| compound | symmetry | system | method | remark | result |
|---|---|---|---|---|---|
| K$_x$Ag$_{1-x}$NbO$_3$ (x = 0.5)/SrHfO$_3$ heterostructure on Ba$_{0.5}$Pb$_{0.5}$Sn$_{0.5}$Ti$_{0.5}$O$_3$(001) | - | - | an ML model of a dielectric-dependent hybrid + spin-orbit coupling | this method failed a lab check | electron barrier from the first layer into the second 2.9 eV |
| K3Rb3Ce4Y2S12 | P21/c | - | ML-r2SCAN+rVV10 | - | bulk modulus 42 GPa |
| rhombohedral calcium cyanamide | R$\bar{3}$m, no. 166 | P$_\text{N}$ defect | ML-DD-RSH-CAM | further charges may be stable | transition level above valence band (0/-1) 5.0 eV |
| Cu2SbAlSeS3 | P1 | neutral Cu vacancy, Cu-rich | ML-DFT-r2SCAN | - | formation energy 0.4 eV |
| Ba2InSbI4O15 | P1 | (111) surface | ML-DFT-r2SCAN | - | surface energy 0.4 J/m² |
| GaN covered by Ta$_{0.9}$Hf$_{0.1}$O$_{2.45}$ | - | - | ML-r2SCAN with hybrid band edges | a learned potential made the glass; this method failed a lab check | electron barrier 1.3 eV |
| CaPo2O5 | P21/c | Po on Ca's site | ML-r2SCAN with HSE06 band edges | further charges may be stable | transition level above valence band (0/-1) 3.1 eV |
| tetragonal Ba$_2$MnTe$_2$F$_2$ | P$\bar{4}$m2, no. 115 | - | ML-r2SCAN+rVV10 | - | shear modulus 23 GPa |
| KTaO3/SrTi0.25Ge0.75O3 on Ba0.5Pb0.5Hf0.25Sn0.75O3(001) | - | - | an ML model of a dielectric-dependent hybrid + spin-orbit coupling | this method failed a lab check | electron barrier from the first layer into the second 0.0 eV |
| Ga$_3$Cr deposited on HfO$_2$ | - | - | ML-DFT-r2SCAN | a learned potential made the glass | unrelaxed work of separation 0.8 J/m² |
| AgYTe$_2$ (001) covered by Fe$_2$O$_3$ (10$\bar{1}$1) | - | - | ML-r2SCAN+rVV10 with HSE06 band edges | - | valence offset (film less substrate) -2.2 eV |
| monoclinic LiNi$_2$AlO$_6$ | C2/m, no. 12 | - | ML-r2SCAN+U and HSE06 | - | static dielectric constant 11 |
| SrGeO$_3$/BaSnO$_3$ heterostructure on LaScO$_3$(001) | - | - | an ML model of a dielectric-dependent hybrid + spin-orbit coupling | this method failed a lab check | hole barrier from the first layer into the second 0.8 eV |
| orthorhombic InAt | Cmcm, no. 63 | - | ML-DD-r2SCANH with spin-orbit coupling | - | estimated band gap 1.0 eV |
| cubic Cu$_2$FeIn | Fm$\bar{3}$m, no. 225 | neutral V$_\text{Fe}$ defect, Fe-rich | ML-DFT-r2SCAN | - | formation energy -0.1 eV |
| tetragonal AgBiHgSnSe$_4$ | I$\bar{4}$, no. 82 | Li$_\text{i}$ defect | an ML model of the study of a defect (r2SCAN, against HSE06's band edges) | further charges may be stable | defect's formation energy in mid-gap, under the growth that favours it 0.4 eV |
| orthorhombic Ba$_4$Ce$_2$Mg$_3$O$_{11}$ | Aem2, no. 39 | - | ML-r2SCAN+U | - | estimated band gap 2.5 eV |
| amorphous Si$_{34}$Y$_{3.8}$O$_{39.2}$N$_{23}$ | - | - | ML-DFT-r2SCAN | a learned potential made the glass | formation energy -2.2 eV/atom |
| NbAu2 on InAs(110) | - | - | ML-DFT-r2SCAN | - | interface energy 1.0 J/m² |
| monoclinic Sc$_6$SeS$_5$ | C2/m, no. 12 | (20$\bar{1}$) slab | ML-DFT-r2SCAN | - | surface energy 0.7 J/m² |
| orthorhombic Y211 | Immm, no. 71 | - | ML-r2SCAN+U | - | formation energy -3.1 eV per atom |
| Al2Ge8P4Pd | Pmma | (112) surface | ML-DFT-r2SCAN | - | work function 4.8 eV |
| Ca2Ir2Si | C2/c | neutral Ir vacancy, Ir-rich | ML-DFT-r2SCAN | - | formation energy 2.4 eV |
| SmNiO3 | Pnma | (100) surface | ML-DFT-r2SCAN | - | surface energy 1.5 J/m² |